Machine-learning estimates, not calculations

{"compound": "bulk 2H-WSe2", "system": "Pd(i) diffusion, q=+2", "method": "estimated HSE06 hybrid DFT", "migration barrier [eV]": 1.12}